triclinic Pb8InAl6MoF32 (001) (space group P-1) by ML-r2SCAN → ionization energy 4.28 eV
Mg2Si(110) [Fm-3m]/ZnS(110) [F-43m] stack by ML-r²SCAN+rVV10 with HSE06 band edges → VBO (Mg2Si − ZnS) 2.01 eV
rhombohedral MoNpP3O11 (space group R-3c) by ML-r²SCAN+U (remark: without LO-TO splitting) → highest optical phonon frequency at Γ 1227 cm-1
NiSb(10-10) [P6_3/mmc]/SrHBr(001) [P4/nmm] junction by ML-r²SCAN+rVV10 (remark: this method failed a lab check) → interfacial work of separation 0.22 J m⁻²